These calculated values have been blurred a little, so none is exact

| Compound | Symmetry | System | Functional | Remark | Result |
|---|---|---|---|---|---|
| GeO2 | P3121 | C(i)(+4), α-quartz | approximate HSE06 | r2SCAN's barrier changed by +0.40 eV from the smaller supercell to the larger, so it may not be converged in the cell's size; In r2SCAN a form with the displaced host atom further from the guest, or the host further rearranged, lies up to 0.3 eV below the lowest compact form | migration barrier (in all three dimensions) 1.2 eV |
| AlN | - | interstitial Mn atom in charge state +2, wurtzite, unpaired electrons: 5 | approximate HSE06 | - | migration energy (within the (0 0 1) plane) 1.38 eV |
| bixbyite In2O3 | - | Ge interstitial in charge state +2 | approximate r2SCAN | - | long-range migration barrier (in all three dimensions) 1.27 eV |
| wurtzite GaN | P63mc | H interstitial next to an extra, interstitial H atom | approximate HSE06 | - | energy gain upon H_i(-1) + H_i(+1) → H_i–H_i(0) 1.9 eV |
| silicon | - | Ge on Si's site next to interstitial F | approximate HSE06 | - | binding energy (positive if they attract) (Fermi level at mid-gap) 0.35 eV |
| alpha-Al2O3 | - | Si on Al's site next to Zr on Al's site | approximate HSE06 | some electrons of Si_Al–Zr_Al(-4) may be the host's own; some electrons of Si_Al(-3) may be the host's own | binding energy associated with Si_Al(-3) + Zr_Al(-1) → Si_Al–Zr_Al(-4) 1.88 eV |
| wurtzite ZnO | P63mc | vacancy left by a missing Zn atom and one Cu atom in place of a host Zn atom on neighbouring sites | approximate HSE06 | - | neutral binding energy 0.15 eV |
| zinc-blende ZnTe | - | P_Te-V_Zn pair | approximate HSE06 | the host may rearrange around P_Te–v_Zn(+1); P_Te–v_Zn can rearrange into a lower defect | binding energy with the Fermi level at the valence band's top 0.94 eV |
| Hf0.5Zr0.5O2 in hafnia's polar orthorhombic form, with Hf and Zr in alternate (001) planes | - | substitutional La on the Zr sublattice paired with an O vacancy | approximate HSE06 | - | position of the -1/-3 level above the VBM 4.84 eV |
| alpha-quartz SiO2 | P3221 | S_O substitution beside F replacing an O atom | approximate HSE06 | - | complex binding energy with E_F at the conduction band's bottom 0.27 eV |
| BN | P63/mmc | interstitial hydrogen diffusion, hexagonal, charge -1 | approximate HSE06 | - | migration barrier (within the (0 0 1) plane) 0.37 eV |
| SiC | - | substitutional N on the Si sublattice diffusing with a Si vacancy in charge state +1, 4H | approximate r2SCAN | In r2SCAN a form with the empty site further from the guest, or the host further rearranged, lies up to 0.9 eV below the lowest compact form; In r2SCAN the search met a form with two or more host atoms on other elements' sites, 7.3 eV under the path's top; The program warned of excitonic_instability at the lowest form or on the highest hop, so an electronic state may not be the lowest; At the highest saddle the closed shell isn't the lowest electronic state | migration barrier (within the (0 0 1) plane) 6.89 eV |
| HfO2 | P21/c | C_O–V_O pair carrying total charge 0, monoclinic | approximate r2SCAN | - | energy barrier for diffusion (excluding formation) (along [0 1 0]) 2.56 eV |
| bixbyite Sc2O3 | - | Si_Sc substitutional defect immediately neighbouring the Si_Sc substitutional defect | approximate HSE06 | - | binding energy associated with Si_Sc(+1) + Si_Sc(+1) + h⁺ → Si_Sc–Si_Sc(+3) 0.57 eV |
| tetragonal SrTiO3 | I4/mcm | O vacancy beside Mg substituting for Ti | approximate HSE06 | sensitive to the host's soft mode; the perfect host can distort, which the reference lacks | binding energy for E_F pinned at the conduction band's bottom 0.5 eV |
| HfSiO4 | I41/amd | one Y atom in place of a host Hf atom directly beside La at a site normally held by Hf | approximate HSE06 | a lower state of La_Hf–Y_Hf(+1) may be missing | binding energy (positive if they attract) (La_Hf(+1) + Y_Hf(0) → La_Hf–Y_Hf(+1)) 0.58 eV |
| germanium | - | V_Ge defect as a nearest neighbour of a single Ge vacancy | approximate HSE06 | - | pair binding energy (v_Ge(-1) + v_Ge(-1) → v_Ge–v_Ge(-2)) 1.24 eV |
| zinc-blende GaAs | F-43m | complex of a carbon atom occupying an arsenic site and an indium atom occupying a gallium site | approximate HSE06 | - | charge-conserving binding energy for C_As(-1) + In_Ga(0) → C_As–In_Ga(-1) 0.35 eV |
| CaF2 | Fm-3m | Sn interstitial with charge 0, fluorite-type | approximate r2SCAN | r2SCAN's barrier changed by -0.34 eV from the smaller supercell to the larger, so it may not be converged in the cell's size | migration barrier (in all three dimensions) 1.01 eV |
| cubic diamond (C) | - | nearest-neighbour configuration of substitutional Mg on the C site and B occupying one C site | approximate HSE06 | - | binding energy (positive if they attract) (Fermi level at the valence band's top) 3.16 eV |
| baddeleyite (ZrO2) | - | empty O lattice site as a nearest neighbour of Al on the Zr sublattice | approximate HSE06 | - | binding energy (positive if they attract) (Al_Zr(0) + v_O(+2) → Al_Zr–v_O(+2)) 1.08 eV |
| rutile SnO2 | - | +5 state of the As interstitial | approximate r2SCAN | - | rate-limiting migration barrier (along [0 0 1]) 1.09 eV |
| bixbyite Y2O3 | - | empty O lattice site paired with substitutional Ge on the Y site at nearest-neighbour distance | approximate HSE06 | - | -2/-3 level relative to the VBM 5.11 eV |
| ZrSiO4 | - | Cu interstitial in the +2 charge state, zircon-type, unpaired electrons: 1 | approximate r2SCAN | - | rate-limiting migration barrier (along [0 0 1]) 0.23 eV |